Surrogate-model predictions

4H-SiC (P6_3mc, No. 186), complex of a boron-on-silicon substitution and a platinum-on-silicon substitution (B_Si–Pt_Si)
functional: ML-HSE06
remark: shallow levels aren't counted
transition level above valence band (-1/-2): 1.89 eV

wurtzite AlN (P63mc), Zn on Al's site next to interstitial Li
functional: ML-HSE06
binding energy (positive if they attract) (Fermi level at mid-gap): 0.91 eV

beta-Si3N4, complex of a tantalum-on-silicon substitution and interstitial iron (Ta_Si–Fe_i)
functional: ML-predicted HSE06
binding energy (positive if they attract) (Ta_Si(-1) + Fe_i(-1) → Ta_Si–Fe_i(-2)): 1.52 eV

bixbyite In2O3, hydrogen interstitial migration, singly positive
functional: surrogate HSE06
migration barrier: 0.86 eV

alpha-Al2O3 (R-3c), F on O's site next to interstitial Cr
functional: ML-predicted HSE06
binding energy (positive if they attract) (F_O(+1) + Cr_i(0) → F_O–Cr_i(+1)): 0.41 eV

HfO2 (Pca2_1, No. 29), complex of a beryllium-on-hafnium substitution and a nitrogen-on-oxygen substitution (Be_Hf–N_O)
functional: ML-HSE06
binding energy (positive if they attract) (between neutral defects): 3.08 eV

ZnTe (F-43m), Cr migration by the interstitial mechanism, zinc-blende, charge +3
functional: ML-predicted HSE06
migration barrier: 1.11 eV

wurtzite ZnO, nitrogen interstitial migration, net charge 0
functional: estimated r²SCAN
migration barrier: 1.67 eV